Machine-learning estimates, not calculations

ML-r²SCAN+rVV10 predicts that cubic SrTiO$_3$(110) with a rhombohedral NaRhO$_2$(0001) overlayer has a work of separation of 0.85 J/m².

ML-r²SCAN+rVV10 predicts that cubic ScNi$_2$(111) with a hexagonal C(0001) overlayer has a work of separation of 1.23 J/m².

ML-r²SCAN+rVV10 predicts that cubic CaO(100) with a cubic HoTe(100) overlayer (remark: this method failed a lab check: work of separation) has a work of separation of 0.48 J/m².

ML-r²SCAN+rVV10 predicts that Pnnm Pd2B(110) on P21/m TiS3(10-1) (remark: this method failed a lab check: work of separation) has a work of separation of 1.11 J/m².

ML-r²SCAN+rVV10 gives tetragonal LaCuOSe(101) with a hexagonal Ru(0001) overlayer (remark: this method failed a lab check: work of separation) a work of separation of 1.99 J/m².

ML-r²SCAN+rVV10 predicts that cubic Cu(110) with an orthorhombic Pd$_2$B(010) overlayer has a work of separation of 2.71 J/m².

ML-r²SCAN+rVV10 predicts that Bi(0001) on IrO2(100) (rutile structure) (remark: this method has passed no lab check, and failed one on pairs that react) has a work of separation of 1.3 J/m².

ML-r²SCAN+rVV10 gives Pm-3m LiTl(110) on I-4 ZnGa2S4(100) (remark: this method failed a lab check: work of separation) a work of separation of 0.94 J/m².